# Machine-learning estimates for possibly hypothetical materials (not calculations)

## BaBPO5 in P3221, (10-10) surface, from the bulk band edges
ML-HSE06 results
ionization potential: 8.08 eV

## amorphous HfSiO$_4$ with a largely disordered LuV overlayer, with 2 interfacial O atoms per nm²
ML-r²SCAN results
remark: a learned potential made the glass; this method failed a lab check
effective work function: 3.67 eV